Approximate values from a learned model for known or invented materials

At the ML-r2SCAN level, LaAuCu2Ge (Imm2) shows a unscreened plasma energy of free electrons of 4.47 eV.
According to ML-r2SCAN with HSE06 band edges, Si on Zn's site in ZnSiAsP (I212121) (in the growth that favours it most) (remark: further charges may be stable) has a formation energy with Fermi level at valence band top (charge 0) of 2.22 eV.
According to ML-r2SCAN+U and HSE06, CrGa2Co3BO12 (R3) has an elastic constant (C33) of 323 GPa.
According to ML-r2SCAN, LaIn2N3 (Cmc2_1) has a net moment of 0.000 μB per atom.
At the ML-r2SCAN level, EuSiPd3PtRh (I-4m2) shows an absorption of a small sphere in water (700 to 1350 nm) of 4.82 μm²/μm³.
At the ML-r2SCAN level, Sc2SbZn9 (P4/mmm) shows a colour CIELAB (L*) of 84.3.
According to ML-r2SCAN, AgCuCdSnSe4 (I-4) has a rms Fermi velocity of 3.63 ×10⁵ m/s.
According to ML-r2SCAN, YCu4Ga6 (P-6m2) (remark: probably metallic, and in good metals electrons carry most of the heat) has a minimum lattice thermal conductivity of 0.794 W/(m K).